Neural-network predictions for known or invented materials.

ML-r²SCAN+rVV10 with HSE06 band edges run on Rh(001) bonded to AlN(11−20) finished: n-SBH = 3.32 eV
ML-r²SCAN+rVV10 with HSE06 band edges run on Cu(001) on MgF2(100) (rutile structure) finished: n-SBH = 2.56 eV
ML-r²SCAN+rVV10 with HSE06 band edges run on Cr(110) bonded to Ca-terminated CaSnO3(010) finished: n-SBH = 0.13 eV
ML-r²SCAN+rVV10 with HSE06 band edges run on Rh(111) bonded to polar orthorhombic hafnia-type ZrO2(210) finished: n-SBH = 2.53 eV
ML-r²SCAN+rVV10 with HSE06 band edges run on Sn(100) bonded to ZnF2(100) finished: n-SBH = 0.51 eV
ML-r²SCAN+rVV10 with HSE06 band edges run on Bi(0001) bonded to HfGeO4(001) finished: n-SBH = 1.75 eV
ML-r²SCAN+rVV10 with HSE06 band edges run on Rh(111) bonded to NaCl(001) finished: n-SBH = 2.98 eV
ML-r²SCAN+rVV10 with HSE06 band edges run on Mo(110) on LiTaO3(11−20) (lithium niobate structure) finished: n-SBH = 1.18 eV
ML-r²SCAN+rVV10 with HSE06 band edges run on Cu3Au(111) bonded to La-terminated La2SiO5(010) finished: n-SBH = 2.66 eV
ML-r²SCAN+rVV10 with HSE06 band edges run on Au(001) bonded to SrO(110) finished: n-SBH = 2.43 eV
ML-r²SCAN+rVV10 with HSE06 band edges run on Pt(001) bonded to zinc blende-type BN(110) finished: n-SBH = 3.30 eV
ML-r²SCAN+rVV10 with HSE06 band edges run on Rh(001) bonded to La2SiO5(−101) finished: n-SBH = 3.17 eV
ML-r²SCAN+rVV10 with HSE06 band edges run on Pt(001) on MgSiN2(010) (β-NaFeO2 structure) finished: n-SBH = 3.42 eV
ML-r²SCAN+rVV10 with HSE06 band edges run on Zn(0001) bonded to Y2SiO5(001) finished: n-SBH = 3.01 eV
ML-r²SCAN+rVV10 with HSE06 band edges run on Ru(0001) bonded to LaScO3(010) finished: n-SBH = 3.04 eV
ML-r²SCAN+rVV10 with HSE06 band edges run on Bi(0001) bonded to corundum-type In2O3(0001) finished: n-SBH = -0.01 eV
ML-r²SCAN+rVV10 with HSE06 band edges run on Au(001) bonded to LaOBr(001) finished: n-SBH = 1.94 eV
ML-r²SCAN+rVV10 with HSE06 band edges run on TiN(001) bonded to B2O3(01−11) finished: n-SBH = 1.88 eV
ML-r²SCAN+rVV10 with HSE06 band edges run on Ga(010) on C(111) (diamond structure) finished: n-SBH = 3.90 eV
ML-r²SCAN+rVV10 with HSE06 band edges run on Al3Sc(111) bonded to PbF2(111) finished: n-SBH = 1.86 eV
ML-r²SCAN+rVV10 with HSE06 band edges run on Y(0001) bonded to YAlO3(100) finished: n-SBH = 2.31 eV
ML-r²SCAN+rVV10 with HSE06 band edges run on AgMg(110) bonded to SrO-terminated SrTiO3(001) finished: n-SBH = 0.40 eV
ML-r²SCAN+rVV10 with HSE06 band edges run on Ta(110) on Pb-ended PbTiO3(100) (tetragonal perovskite structure) finished: n-SBH = 0.49 eV
ML-r²SCAN+rVV10 with HSE06 band edges run on TiN(001) on ZrO2(001) (baddeleyite structure) finished: n-SBH = 0.87 eV
ML-r²SCAN+rVV10 with HSE06 band edges run on Fe(110) bonded to YOF(0001) finished: n-SBH = 2.73 eV
ML-r²SCAN+rVV10 with HSE06 band edges run on Au(001) bonded to BeO(11−20) finished: n-SBH = 5.59 eV
ML-r²SCAN+rVV10 with HSE06 band edges run on W(110) bonded to zinc blende-type SiC(110) finished: n-SBH = 0.52 eV
ML-r²SCAN+rVV10 with HSE06 band edges run on Al(111) on Ta3N5(110) (pseudobrookite structure) finished: n-SBH = 0.25 eV
ML-r²SCAN+rVV10 with HSE06 band edges run on AgMg(110) bonded to KCl(110) finished: n-SBH = 2.03 eV
ML-r²SCAN+rVV10 with HSE06 band edges run on Au(001) bonded to Nb2O5(100) finished: n-SBH = 0.42 eV
ML-r²SCAN+rVV10 with HSE06 band edges run on Rh(111) bonded to BaWO4(001) finished: n-SBH = 2.36 eV
ML-r²SCAN+rVV10 with HSE06 band edges run on Sn(100) bonded to Sn-terminated SrSnO3(010) finished: n-SBH = 0.67 eV